| Formula | Method | Remark | Effective work function of the metal on the dielectric [eV] |
|---|---|---|---|
| crystalline Cr₃V in contact with a-ZrO₂, with 4.5 interfacial O atoms per nm² | ML-DFT-r2SCAN | a learned potential made the glass; this method failed a lab check | 4.01 |
| Co₃Cu in contact with a-SiO₂ | ML-DFT-r2SCAN | a learned potential made the glass; this method failed a lab check | 4.11 |
| crystalline Ta₃Mo in contact with a-Al₂O₃, with 7 interfacial O atoms per nm² | ML-DFT-r2SCAN | a learned potential made the glass; this method failed a lab check | 4.30 |
| Pb3Pd on amorphous HfO2 | ML-DFT-r2SCAN | a learned potential made the glass; this method failed a lab check | 4.17 |
| BaPt in contact with a-HfO₂, with 2 interfacial O atoms per nm² | ML-DFT-r2SCAN | a learned potential made the glass; this method failed a lab check | 3.62 |
| largely disordered BaTi in contact with a-HfO₂, with 4.5 interfacial O atoms per nm² | ML-DFT-r2SCAN | a learned potential made the glass; this method failed a lab check | 3.26 |
| Ti₃Cu in contact with a-Al₂O₃ | ML-DFT-r2SCAN | a learned potential made the glass; this method failed a lab check | 3.76 |
| Au₃Ti in contact with a-Al₂O₃ | ML-DFT-r2SCAN | a learned potential made the glass; this method failed a lab check | 4.35 |